K2Hg3I8·H2O (Cm); ML-HSE06; high-frequency relative permittivity: 4.16
ML Bi2Se3 contacted by HfN(100); ML-r2SCAN+rVV10 with HSE06 band edges (remark: this method failed a lab check); electron injection barrier: -0.88 eV